Approximate values from a learned model for real and hypothetical materials (not simulated directly).

Within ML-DFT (r2SCAN), tetragonal CuMo$_{2}$Ni$_{2}$Ta$_{4}$ (P4/mmm, no. 123) is found to have an estimated E$_{g}$ of 0.00 eV. Within ML-DFT (r2SCAN), the (230) surface of TbNiGe (Pnma) is found to have a WF of 3.52 eV. In9Te9ICl2 (P-1) (at 300 K) was studied in ML-r2SCAN+rVV10, where its lattice thermal conductivity κ$_{pure}$ of isotopically pure material equals 0.52 W m⁻¹ K⁻¹. Within ML-HSE06 + SOC, GaAs0.6875Sb0.3125/Al0.3125Ga0.6875As on InP(001) (remark: this method failed a lab check) is found to have a ΔE$_{c}$ (Al$_{0.3125}$Ga$_{0.6875}$As relative to GaAs$_{0.6875}$Sb$_{0.3125}$) of 0.18 eV. An isolated Sb impurity in Cu (copper) was studied in ML-DFT (r2SCAN), where its impurity solution energy relative to its pure element equals 0.85 eV. monoclinic OS$_{2}$VZr (C2/m, no. 12) was studied in ML-DFT (r2SCAN), where its estimated E$_{g}$ equals 0.45 eV. Within ML-r2SCAN with HSE06's shift, Zr$_{0.41}$S$_{0.26}$Se$_{0.2}$Sb$_{0.13}$ glass (remark: a learned potential made the glass; this method failed a lab check) is found to have an estimated Tauc gap energy E$_{T}$ of 1.98 eV. Se vacancy in RbGa4Cu2AgSe8 (I-4) (in the growth that favours it most) was studied in ML-r2SCAN+rVV10 with HSE06 band edges (remark: further charges may be stable), where its formation energy (E$_{F}$ = E$_{g}$/2) equals 1.73 eV. a TiO$_{2}$ (101) [I4$_{1}$/amd]/InSe (0001) [R3m] junction was studied in ML-r2SCAN+rVV10 (remark: this method failed a lab check), where its ideal work of separation equals 0.25 J m-2. Within ML-DFT (r2SCAN), amorphous Al75Hf25 oxide (remark: a learned potential made the glass) is found to have a low-frequency dielectric constant of 11.2. triclinic Co$_{4}$Fe$_{2}$O$_{9}$ (P$\bar{1}$, no. 2) was studied in ML-DFT (r2SCAN), where its static dielectric constant ε$_{0}$ equals 14.8. Within ML-DFT (r2SCAN), the (111) surface of cubic Cd$_{2}$LiRu (Fm$\bar{3}$m, no. 225) is found to have a WF of 3.43 eV. Within ML-r2SCAN with HSE06 band edges, a Ga-on-Bi antisite in tetragonal BiCrGaO$_{6}$ (P4$_{2}$nm, no. 102) (at the defect's most favorable μ limit) (remark: further charges may be stable) is found to have a formation energy (E$_{F}$ = E$_{g}$/2) of 1.49 eV. Within ML-r2SCAN+rVV10 with HSE06 band edges, the ScVO$_{4}$ (101) [I4$_{1}$/amd]/MgBr$_{2}$ (0001) [P$\bar{3}$m1] heterointerface is found to have a ΔE$_{v}$ (ScVO$_{4}$ relative to MgBr$_{2}$) of 0.64 eV. Zr2Ga on c-BN(001) was studied in ML-r2SCAN with HSE06 band edges (remark: this method failed a lab check), where its E$_{c}$ − E$_{F}$ at the interface equals 3.22 eV. BaAgNbSe4 (Imm2) was studied in ML-r2SCAN+rVV10, where its formation energy from the elements equals -1.13 eV atom⁻¹.